Neural-network predictions for possibly hypothetical materials (not simulated directly):

Bi₃AsS₃ [P2₁/m, no. 11], neutral vacant S site (Va_S), at the S-rich extreme | ML-r2SCAN | defect formation enthalpy ΔHf: 1.32 eV
Au₃SbO₄ (103) surface [I4̄2m, no. 121] | ML-r2SCAN | surface energy σ: 0.18 J/m²
interface between Ti(0001) and SiC(101̄0) (4H type) | ML-r²SCAN+rVV10 (remark: this method failed a lab check) | work of separation: 4.73 J/m²
Mg₃HgSe₄ [P4̄3m, no. 215], Se-on-Hg antisite defect (Se_Hg) | ML-HSE06 (remark: further charges may be stable) | ε(+1/0) − Ev: 0.74 eV